Q: What does ML-r²SCAN+rVV10 with HSE06 band edges give for I-42d AgInSe2(101) on C2/m Ca3V2O8(201)?
A: The valence offset (film less substrate) is 2.81 eV.

Task: estimate the ML-r²SCAN+rVV10 result for amorphous Sn46Zn42W12 oxide (remark: a learned potential made the glass).
Answer: formation energy -1.78 eV/atom